Machine-learning estimates for known or invented materials:

When rhombohedral TlDySe2 (R-3m) is calculated with ML-r2SCAN+rVV10 shifted to the HSE06 gap, the refractive index at long wavelengths is 2.7. We ran ML-r2SCAN+rVV10 shifted to the HSE06 gap on C16H6O8Hf2 (C2/m) and found that its refractive index at long wavelengths is 1.9. When NbTlZn2CrF12 (C2/m) is calculated with ML-r2SCAN shifted to the HSE06 gap, the refractive index at long wavelengths is 1.59. When rhombohedral LiHf2(AsO4)3 (R-3c) is calculated with ML-r2SCAN shifted to the HSE06 gap, the refractive index at long wavelengths is 1.7. We ran ML-r2SCAN shifted to the HSE06 gap on Be2SnO4 (R-3) and found that its refractive index at long wavelengths is 1.8. We ran ML-r2SCAN+U shifted to the HSE06 gap on Ba4Mn3O10 (Cmce) and found that its refractive index at long wavelengths is 2.2. When monoclinic CsPbCrO4 (P21/m) is calculated with ML-r2SCAN shifted to the HSE06 gap, the refractive index at long wavelengths is 1.9. We ran ML-r2SCAN+U+rVV10 shifted to the HSE06 gap on monoclinic KCoBr3 (P21/m) and found that its refractive index at long wavelengths is 1.8. When orthorhombic LiPO2S (Immm) is calculated with ML-r2SCAN+rVV10 shifted to the HSE06 gap, the refractive index at long wavelengths is 1.8. When rhombohedral KBCl3 (R3) is calculated with ML-r2SCAN+rVV10 shifted to the HSE06 gap, the refractive index at long wavelengths is 1.6. When C24H34CoGa2O10 (P-1) is calculated with ML-r2SCAN+rVV10 shifted to the HSE06 gap, the refractive index at long wavelengths is 1.6. We ran ML-r2SCAN shifted to the HSE06 gap on cubic Ba2CeTeO6 (Fm-3m) and found that its refractive index at long wavelengths is 2.3. We ran ML-r2SCAN+rVV10 shifted to the HSE06 gap on tetragonal Rb4AlAsF12 (P4/mmm) and found that its refractive index at long wavelengths is 1.41. We ran ML-r2SCAN+U shifted to the HSE06 gap on orthorhombic AlCr10O15 (Cmce) and found that its refractive index at long wavelengths is 2.4. We ran ML-r2SCAN+U shifted to the HSE06 gap on monoclinic CuPd10O2F23 (P21) and found that its refractive index at long wavelengths is 2.2. We ran ML-r2SCAN+rVV10 shifted to the HSE06 gap on C10H6O2N2F6 (P-1) and found that its refractive index at long wavelengths is 1.7. We ran ML-r2SCAN+U+rVV10 shifted to the HSE06 gap on monoclinic CsCo2ScCl8 (C2/m) and found that its refractive index at long wavelengths is 1.7. We ran ML-r2SCAN+U shifted to the HSE06 gap on monoclinic Ba(VO)2(AsO4)2 (Cc) and found that its refractive index at long wavelengths is 1.9. When In5Pd2F12 (C2/m) is calculated with ML-r2SCAN+U shifted to the HSE06 gap, the refractive index at long wavelengths is 2.0. We ran ML-r2SCAN shifted to the HSE06 gap on orthorhombic Fr2RbSiF7 (Cmmm) and found that its refractive index at long wavelengths is 1.49. We ran ML-r2SCAN+rVV10 shifted to the HSE06 gap on C8H7VO4S (P-1) and found that its refractive index at long wavelengths is 2.0. We ran ML-r2SCAN shifted to the HSE06 gap on CeHfTh3Te3O16 (P422) and found that its refractive index at long wavelengths is 2.1. When MgZn6Cu9PtO18 (P-1) is calculated with ML-r2SCAN shifted to the HSE06 gap, the refractive index at long wavelengths is 2.2. When rhombohedral Ba3Bi(BSe3)3 (R-3) is calculated with ML-r2SCAN shifted to the HSE06 gap, the refractive index at long wavelengths is 2.6. We ran ML-r2SCAN+U shifted to the HSE06 gap on monoclinic KMnFe(PO4)2 (P21/c) and found that its refractive index at long wavelengths is 1.7. When rhombohedral MgIn2GeO6 (R3) is calculated with ML-r2SCAN shifted to the HSE06 gap, the refractive index at long wavelengths is 1.9. When monoclinic Hg7P6Br4 (P21/c) is calculated with ML-r2SCAN shifted to the HSE06 gap, the refractive index at long wavelengths is 2.8. When rhombohedral Pa2PuO7 (R-3m) is calculated with ML-r2SCAN shifted to the HSE06 gap, the refractive index at long wavelengths is 2.2. When hexagonal SbTeCl (P63mc) is calculated with ML-r2SCAN+rVV10 shifted to the HSE06 gap, the refractive index at long wavelengths is 3.2. We ran ML-r2SCAN+rVV10 shifted to the HSE06 gap on K2As2S6 (Immm) and found that its refractive index at long wavelengths is 2.2. We ran ML-r2SCAN+rVV10 shifted to the HSE06 gap on monoclinic AlO(NO3) (P21/c) and found that its refractive index at long wavelengths is 1.7. We ran ML-r2SCAN shifted to the HSE06 gap on orthorhombic Ba(C3)2 (Fddd) and found that its refractive index at long wavelengths is 3.6.